About these data: all values are estimated by a machine-learned model of the named method and are neither calculated nor measured. Some random noise has been added.

In this work, the relaxed separation work for NiAl(110) deposited over S impurities at 8.6e14 cm⁻² on rock salt-type NbN(001) (remark: not checked against measurements) at the surrogate r2SCAN level is 1.00 J/m2.
[surrogate r2SCAN+rVV10] The relaxed film-substrate work of separation for the Tl(0001)/OsB2(110) (ruthenium diboride structure) junction incorporating 11.2 O atoms per square nanometre (remark: this method has passed no lab check, and failed one on pairs that react) is about 1.35 J/m2.
Our surrogate r2SCAN estimate of the relaxed separation work (lower of the values for leaving the impurity on the film or on the substrate) for bixbyite-type In2O3(110) coated with Bi(0001), with Zr at an areal density of 8.3 nm^-2 at the boundary (remark: not checked against measurements) is 1.2 J/m².
The surrogate r2SCAN+rVV10 prediction for the relaxed separation energy per unit area of the Au(001)/rock salt-type TaC(001) boundary decorated with S at 3.8 atoms per nm² (remark: this method has passed no lab check, and failed one on pairs that react) is about 1.20 J/m².
Question: For the interface between Ce(001) and TaSi2(10-11) (C40 structure) containing an amount of H equivalent to 1.50 ML (remark: not checked against measurements), what is the relaxed separation work (lower of the values for leaving the impurity on the film or on the substrate) in surrogate r2SCAN? Answer: 2.3 J/m².
Evaluating the relaxed interfacial work of separation for an interface holding Al at an areal density of 4.8 nm^-2 between Co(0001) and Al-ended γ-LiAlO2-type LiAlO2(101) (remark: not checked against measurements) with surrogate r2SCAN gives 2.1 J/m².
Going by surrogate r2SCAN+rVV10, the relaxed separation work for a film of W(110) on rock salt-type NbN(110) with 9.7e14 atoms/cm² of O at the interface (remark: this method has passed no lab check, and failed one on pairs that react) should be about 1.3 J/m2.
The work of adhesion (energy per area to part the interface into relaxed surfaces, leaving the impurity where the energy is lower) for Ag(111)/TaN(001) (rock salt structure) with H at 0.19 monolayer coverage between film and substrate (remark: this method has passed no lab check, and failed one on pairs that react), according to surrogate r2SCAN+rVV10, is 1.66 J/m².
For a system consisting of the Sc(0001)/TaN-ended ε-Fe2N-type Ta2N(11-21) interface with 1.1e15 atoms/cm² of Al (remark: this method has passed no lab check, and failed one on pairs that react), the surrogate r2SCAN+rVV10 interfacial work of separation is 3.70 J/m2.
Result for Ir(001)/LiF(110) (rock salt structure) with O impurities at 3.0e14 cm⁻² between film and substrate (remark: this method failed a lab check: a work of adhesion's change between two substrates), surrogate r2SCAN+rVV10 level, relaxed separation energy per unit area: 0.8 J/m².
Entry for Ir(111)/spinel-type ZnGa2O4(001) with C at 0.38 monolayer coverage between film and substrate (remark: this method failed a lab check: a work of adhesion's change between two substrates): surrogate r2SCAN+rVV10 interfacial work of separation = about 1.0 J/m2.
The surrogate r2SCAN value of the work of adhesion (energy per area to part the interface into relaxed surfaces, leaving the impurity where the energy is lower) for an interface holding Ti impurities at 4.0e14 cm⁻² between Ni(111) and Si3N4(0001) (β-silicon nitride structure) (remark: not checked against measurements) is 3.8 J/m2.
